Machine-learning estimates for known or invented materials:

[ML-r2SCAN+rVV10] double-layer VNBr (remark: this method failed a lab check): work of separation W_sep = 0.27 J/m2
[ML-r2SCAN+rVV10] bilayer YGaI (remark: this method failed a lab check): work of separation W_sep = 0.24 J/m2
[ML-r2SCAN+rVV10] double-layer Ru₂SiCl₄ (remark: this method failed a lab check): work of separation W_sep = 0.22 J/m2
[ML-r2SCAN+rVV10] double-layer YS₃ (remark: this method failed a lab check): work of separation W_sep = 0.33 J/m2
[ML-r2SCAN+rVV10] double-layer LuTe₂ (remark: this method failed a lab check): work of separation W_sep = 0.34 J/m2
[ML-r2SCAN+rVV10] bilayer TlBr3 (remark: this method failed a lab check): work of separation W_sep = 0.21 J/m2
[ML-r2SCAN+rVV10] double-layer CrOBr (remark: this method failed a lab check): work of separation W_sep = 0.25 J/m2
[ML-r2SCAN+rVV10] double-layer CoCl₂ (remark: this method failed a lab check): work of separation W_sep = 0.21 J/m2
[ML-r2SCAN+rVV10] bilayer TaNiSe2 (remark: this method failed a lab check): work of separation W_sep = 0.36 J/m2
[ML-r2SCAN+rVV10] double-layer Ga₂SeTe (remark: this method failed a lab check): work of separation W_sep = 0.24 J/m2
[ML-r2SCAN+rVV10] bilayer SrHBr (remark: this method failed a lab check): work of separation W_sep = 0.32 J/m2
[ML-r2SCAN+rVV10] double-layer GaSnTe (remark: this method failed a lab check): work of separation W_sep = 0.24 J/m2
[ML-r2SCAN+rVV10] double-layer AlBr₃ (remark: this method failed a lab check): work of separation W_sep = 0.17 J/m2
[ML-r2SCAN+rVV10] double-layer MnTe₂ (remark: this method failed a lab check): work of separation W_sep = 0.38 J/m2
[ML-r2SCAN+rVV10] double-layer ZrTiS₄ (remark: this method failed a lab check): work of separation W_sep = 0.30 J/m2
[ML-r2SCAN+rVV10] double-layer Nb₂CuS₄ (remark: this method failed a lab check): work of separation W_sep = 0.40 J/m2